# Neural-network predictions for materials that may not exist (not first-principles results)

Formula & Space group & Case & Theory & Remark & Result \\
\hline
SrYF5 & C2/c & interstitial C, in the growth that favours it most & ML-r²SCAN with HSE06 band edges & further charges may be stable & formation energy with Fermi level in mid gap 5.05 eV \\
Ni$_4$Sn$_5$I$_{16}$Br$_2$ & #160 & - & ML-HSE06 & - & electronic permittivity 5.97 \\
Ba$_2$Pd$_5$P$_4$ (barium palladium phosphide) & #69 & - & ML-r2SCAN & - & bulk modulus 91 GPa \\
Ru (11-20)/ZrS$_3$ monolayer junction & - & - & ML-r²SCAN+rVV10 with HSE06 band edges & this method failed a lab check & electron barrier 0.15 eV \\
Pm-3m SmRh(100) on P63mc ZnS(10-10) [4H polytype] & - & - & ML-r²SCAN+rVV10 & this method failed a lab check & work of separation 2.16 J/m² \\
a-Ge$_{0.58}$Sr$_{0.26}$Ti$_{0.16}$O$_{1.61}$N$_{0.08}$ & - & - & ML-HSE06 & a learned potential made the glass & predicted gap with tail states 4.23 eV \\
BaCaO2 & P3121 & at 300 K & ML-r2SCAN & - & isotopically pure lattice thermal conductivity 2.85 W/(m K) \\
Li$_7$MgI$_2$Br$_7$ & #49 & - & ML-r²SCAN+rVV10 & - & predicted band gap 4.83 eV \\
a-Sr$_{38.2}$Al$_{16.4}$O$_{10.4}$N$_{34.9}$ & - & - & ML-r²SCAN+rVV10 & a learned potential made the glass & Young's modulus 60 GPa \\
AlTaO$_4$ (aluminum tantalum oxide) & #65 & (010)-oriented surface & ML-r2SCAN & - & ionization potential 7.46 eV \\
film of Ru$_2$B$_3$ (10-10) on Rh$_2$O$_3$ (100) & - & - & ML-r²SCAN+rVV10 & this method failed a lab check & work of separation 3.30 J/m² \\
a-Ge$_{24}$As$_{23}$Te$_{45}$Se$_8$ (at.%) & - & - & an ML model of a learned potential & - & density 5.05 g/cm³ \\
WC on H-terminated diamond (100) & - & - & ML-r²SCAN with HSE06 band edges & this method failed a lab check & electron barrier 4.88 eV \\
NaGaCr$_2$O$_4$ (sodium gallium chromium oxide) & #12 & - & ML-r²SCAN+U & - & mean electron mass 0.87 electron masses \\
Sr$_2$TiSiO$_6$ & #2 & - & ML-r2SCAN & - & predicted band gap 2.92 eV \\
a-Y$_2$O$_3$–Al$_2$O$_3$ (51 mol% Y$_2$O$_3$, 49 mol% Al$_2$O$_3$) & - & - & ML-r2SCAN & a learned potential made the glass & static dielectric constant 13.7 \\
AgTaO$_3$–SrTi$_{0.5}$Sn$_{0.5}$O$_3$ heterointerface, strained to BiScO$_3$ (001) & - & - & an ML model of a dielectric-dependent hybrid with spin–orbit coupling & this method failed a lab check & electron barrier from the first layer into the second 0.95 eV \\
Cr$_2$VSe$_4$ (chromium vanadium selenide) & #12 & at 300 K & ML-r2SCAN & - & isotopically pure lattice thermal conductivity 9.1 W/(m K) \\
amorphous Zn53Ta47 oxide & - & - & ML-r²SCAN+rVV10 & a learned potential made the glass & Young's modulus 92 GPa \\
MgHg$_3$Se$_4$ (magnesium mercury selenide) & #121 & (001)-oriented surface, from the bulk band edges & ML-HSE06 & - & ionization potential 5.91 eV \\
Zr3AlGa4 & Immm & (110) surface & ML-r2SCAN & - & surface energy 1.59 J/m² \\
Ni$_3$Be electrode on a-SiO$_2$ & - & - & ML-r2SCAN & a learned potential made the glass; this method failed a lab check & effective work function 4.40 eV \\
Ta-Al-Pt-Ga compound Ta$_2$AlPt$_6$Ga$_3$ & #8 & - & ML-r2SCAN & - & bulk modulus 209 GPa \\
film of trigonal La$_2$O$_3$ (0001) on PbZrO$_3$ (100) & - & - & ML-r²SCAN+rVV10 & this method failed a lab check & work of separation 0.81 J/m² \\
amorphous SiO2/HfO2 with an oxide layer of Th, at 3.6×10¹⁴ cations/cm² & - & - & ML-r2SCAN & a learned potential made the glass; this method failed a lab check; the HfO2 is largely crystalline & threshold shift -0.413 V \\
LiHo$_8$Ga$_3$CoAt & #186 & - & ML-r2SCAN & - & energy of formation -0.51 eV per atom \\
ZrSi (zirconium silicide) & #63 & neutral missing silicon atom, Si-rich & ML-r2SCAN & - & defect formation energy 2.80 eV \\
KAg$_3$Se$_2$ (potassium silver selenide) & #12 & (312)-oriented surface, from the bulk band edges & ML-r²SCAN+rVV10 & - & ionization potential 4.57 eV \\
Zn$_3$FeS$_4$ (zinc iron sulfide) & #215 & (110)-oriented surface & ML-r2SCAN & - & work function 5.10 eV \\
a-HfO$_2$–TeO$_2$ (54 mol% HfO$_2$, 46 mol% TeO$_2$) & - & - & ML-r²SCAN+rVV10 & a learned potential made the glass & formation energy -2.50 eV/atom \\
monoclinic double perovskite Sr$_2$DyTaO$_6$ & - & vanadium substituting for dysprosium & ML-r²SCAN with HSE06 band edges & further charges may be stable; 4f levels left out & transition level above valence band (0/-1) 4.09 eV \\
VRhP & P212121 & Rh on V's site & ML-r²SCAN+rVV10 with HSE06 band edges & further charges may be stable & transition level above valence band (+1/0) 0.35 eV \\